Estimated by a model fitted to DFT

Formula & Symmetry & Case & Functional & Result \\
\hline
2H-WS2 & P63/mmc & vacancy of W next to interstitial Cr & ML-hybrid DFT (HSE06) & binding energy (positive if they attract) (Fermi level at mid-gap) 3.22 eV \\
3C-silicon carbide & No. 216 & Cl$_\text{C}$-Cl$_\text{i}$ complex & ML-hybrid DFT (HSE06) & binding energy (positive if they attract) (Fermi level at mid-gap) 0.44 eV \\
wurtzite AlN & P63mc & Be on Al's site next to Se on N's site & ML-estimated hybrid DFT (HSE06) & binding energy (positive if they attract) (between neutral defects) 5.82 eV \\
HfO2 & Pca21 & Ca on Hf's site next to Mg on Hf's site & ML-predicted hybrid DFT (HSE06) & binding energy (positive if they attract) (Ca_Hf(-2) + Mg_Hf(-2) → Ca_Hf–Mg_Hf(-4)) -0.57 eV \\
monoclinic zirconia & No. 14 & N$_\text{O}$-W$_\text{Zr}$ complex & surrogate hybrid DFT (HSE06) & binding energy (positive if they attract) (N_O(+5) + W_Zr(+2) → N_O–W_Zr(+7)) -1.51 eV \\
diamond cubic Si & Fd-3m & Al on Si's site next to Ga on Si's site & ML-hybrid DFT (HSE06) & binding energy (positive if they attract) (between neutral defects) 0.6 eV \\
theta-alumina & - & In$_\text{Al}$-N$_\text{O}$ complex & ML-hybrid DFT (HSE06) & binding energy (positive if they attract) (In_Al(0) + N_O(+1) → In_Al–N_O(+1)) 0.06 eV \\
wurtzite GaN & P63mc & interstitial Be next to interstitial Ga & surrogate hybrid DFT (HSE06) & binding energy (positive if they attract) (between neutral defects) 0.7 eV \\
ordered Hf$_{0.5}$Zr$_{0.5}$O$_{2}$ & No. 7 & In$_\text{Zr}$-V$_\text{O}$ complex, long-range-ordered alloy & ML-hybrid DFT (HSE06) & binding energy (positive if they attract) (In_Zr(-1) + v_O(0) → In_Zr–v_O(-1)) 0.98 eV \\
hexagonal germanium dioxide & - & S$_\text{O}$-Co$_\text{i}$ complex & surrogate hybrid DFT (HSE06) & binding energy (positive if they attract) (Fermi level at the host's own trapped hole's level) -2.04 eV \\
ceria (CeO$_{2}$) & - & Sb$_\text{Ce}$-Te$_\text{O}$ complex & estimated hybrid DFT (HSE06) & binding energy (positive if they attract) (between neutral defects) 0.95 eV \\
h-boron nitride & No. 194 & Li$_\text{B}$-Ta$_\text{B}$ complex & estimated hybrid DFT (HSE06) & binding energy (positive if they attract) (Fermi level at the conduction band's bottom) 0.25 eV \\
InGaZnO4 & P2/m & F on O's site next to Si on In's site, an ordered alloy & ML-hybrid DFT (HSE06) & binding energy (positive if they attract) (between neutral defects) 0.01 eV \\
sinoite (disilicon dinitride oxide) & - & Li$_\text{Si}$-Sr$_\text{Si}$ complex & surrogate hybrid DFT (HSE06) & binding energy (positive if they attract) (Li_Si(-2) + Sr_Si(-1) → Li_Si–Sr_Si(-3)) 0.38 eV \\
C (carbon) & No. 227 & Cu$_\text{i}$-H$_\text{i}$ complex & ML-predicted hybrid DFT (HSE06) & binding energy (positive if they attract) (Cu_i(+1) + H_i(+1) → Cu_i–H_i(+2)) -0.75 eV \\
beta-gallium oxide & - & Cd$_\text{Ga}$-V$_\text{Ga}$ complex & surrogate hybrid DFT (HSE06) & binding energy (positive if they attract) (Cd_Ga(+1) + v_Ga(+1) → Cd_Ga–v_Ga(+2)) 1.05 eV \\
CuAu-type In$_{0.5}$Ga$_{0.5}$As & - & W$_\text{Ga}$-Zr$_\text{Ga}$ complex, long-range-ordered alloy & surrogate hybrid DFT (HSE06) & binding energy (positive if they attract) (Fermi level at the valence band's top) -0.42 eV \\
hexagonal lanthanum oxide & - & As$_\text{O}$-Y$_\text{La}$ complex & estimated hybrid DFT (HSE06) & binding energy (positive if they attract) (As_O(0) + Y_La(0) → As_O–Y_La(0)) 0.35 eV \\
cubic indium oxide & - & Ca$_\text{In}$-S$_\text{O}$ complex & surrogate hybrid DFT (HSE06) & binding energy (positive if they attract) (Ca_In(-1) + S_O(+4) → Ca_In–S_O(+3)) 2.25 eV \\
α-quartz SiO2 & P3221 & Mg on Si's site next to interstitial Cu & ML-hybrid DFT (HSE06) & binding energy (positive if they attract) (between neutral defects) 7.02 eV \\
zinc-blende SiGe & F-43m & Au on Ge's site next to O on Ge's site, an ordered alloy & estimated hybrid DFT (HSE06) & binding energy (positive if they attract) (Au_Ge(0) + O_Ge(+1) → Au_Ge–O_Ge(+1)) 1.17 eV \\
cassiterite (tin dioxide) & - & Al$_\text{Sn}$-Se$_\text{O}$ complex & surrogate hybrid DFT (HSE06) & binding energy (positive if they attract) (Al_Sn(-1) + Se_O(+2) → Al_Sn–Se_O(+1)) 1.72 eV \\
wurtzite zinc oxide & - & Cu$_\text{i}$-Li$_\text{i}$ complex & ML-hybrid DFT (HSE06) & binding energy (positive if they attract) (Cu_i(+2) + Li_i(+1) → Cu_i–Li_i(+3)) -0.82 eV \\
zincblende zinc selenide & - & Al$_\text{Zn}$-Si$_\text{Zn}$ complex & ML-hybrid DFT (HSE06) & binding energy (positive if they attract) (Al_Zn(+1) + Si_Zn(+2) → Al_Zn–Si_Zn(+3)) -0.62 eV \\
anatase titanium dioxide & No. 141 & Sn$_\text{Ti}$-Zn$_\text{Ti}$ complex & ML-estimated hybrid DFT (HSE06) & binding energy (positive if they attract) (Sn_Ti(0) + Zn_Ti(0) → Sn_Ti–Zn_Ti(0)) 0.16 eV \\
ZB gallium arsenide & - & C$_\text{Ga}$-Te$_\text{As}$ complex & surrogate hybrid DFT (HSE06) & binding energy (positive if they attract) (C_Ga(+1) + Te_As(+1) → C_Ga–Te_As(+2)) -0.22 eV \\
cubic indium phosphide & No. 216 & B$_\text{In}$-N$_\text{P}$ complex & estimated hybrid DFT (HSE06) & binding energy (positive if they attract) (Fermi level at the conduction band's bottom) -0.3 eV \\
rhombohedral lanthanum aluminate & No. 167 & Lu$_\text{La}$-La$_\text{i}$ complex & surrogate hybrid DFT (HSE06) & binding energy (positive if they attract) (Lu_La(0) + La_i(+1) + 2 e⁻ → Lu_La–La_i(-1)) 0.68 eV \\
beta-silicon nitride & - & V$_\text{N}$-Fe$_\text{i}$ complex & ML-hybrid DFT (HSE06) & binding energy (positive if they attract) (Fermi level at the valence band's top) -1.32 eV \\
Cu$_{2}$O (cuprous oxide) & No. 224 & O$_\text{Cu}$-Cr$_\text{i}$ complex & ML-estimated hybrid DFT (HSE06) & binding energy (positive if they attract) (O_Cu(-1) + Cr_i(+1) → O_Cu–Cr_i(0)) 2.43 eV \\